Values estimated by a neural network for real and hypothetical materials

Calculations on the (0001) surface plane of La$_{3}$CoGaS$_{7}$ (space group P6$_{3}$) with ML-r2SCAN+rVV10 yield a valence band maximum below the vacuum level of 5.25 eV.
With ML-r2SCAN+U+rVV10, we obtain for the (21-1) surface plane of AcVO$_{3}$ (space group Pnma) a valence band maximum below the vacuum level of 3.81 eV.
With ML-r2SCAN meta-GGA, we obtain for the (31-1) surface plane of Ra$_{2}$BaWO$_{6}$ (space group C2/m) a valence band maximum below the vacuum level of 4.92 eV.
With ML-r2SCAN meta-GGA, we obtain for the (111) surface plane of BiLaO$_{3}$ (space group Ibca) a valence band maximum below the vacuum level of 4.69 eV.